Estimates, from a fitted model

For each compound: ML-estimated bulk modulus [GPa]; ML-estimated characteristic Debye temperature [K]; ML-estimated formation enthalpy per atom [eV atom⁻¹]; ML-estimated total thermal conductivity [W/(m K)]
DyLaLi8O11Ti2: 103, 563, -2.90, 1.78
Ce2SnPt2: 95, 202, -1.09, 8.9
Na2MnH2OF5: 39.7, 352, -2.42, 1.53
Na2InSi4HO11: 61, 489, -2.68, 2.00
Y3Pd2: 71, 166, -0.77, 2.50
ZrRh5: 230, 403, -0.41, 29.5
Fe3P2H2Se10: 26.3, 192, -0.27, 2.07
MnAlO2: 177, 652, -2.66, 12.6
CuNi3C: 188, 372, 0.04, 23.2
SmGa: 63, 275, -0.70, 9.3
nickel dioxide: 75, 472, -0.77, 61
Na3Zn2CdNi2H13: 30.3, 342, -0.10, 1.58
P-3m1 Sn2N3: 167, 486, 0.07, 38.5
MgTi3C: 124, 553, -0.45, 19.0
Cs3Pd4: 26.0, 121, -0.10, 1.99
LuMn7O12: 180, 509, -2.26, 4.24
CeLaO3: 119, 354, -3.79, 2.50
NiRh3: 243, 459, 0.00, 95
V2Ge3O8: 108, 481, -2.13, 5.3
Zn2NBr0.4I0.6: 70, 270, -0.53, 2.78
Pa-3 GaN2: 261, 762, -0.07, 35.2
TaSbAl2O8: 224, 657, -2.81, 7.9
LaSi0.64Ga0.36O3: 129, 441, -3.41, 2.45
Mn2CoSe4: 51, 253, -0.59, 1.47
Cmcm Rb4Si24: 80, 450, -0.06, 12.7
Li2Al2CuPdO6: 122, 550, -2.28, 4.45
CrNiRh: 199, 435, -0.07, 29.3
ZrCrP: 165, 497, -1.02, 7.3
OHCl: 8.4, 192, -0.34, 1.62
Ta2PtO6: 242, 410, -2.45, 7.1
Nd0.6Y0.4: 35.7, 177, -0.06, 9.8
BaLa2NiO5: 110, 333, -2.99, 2.20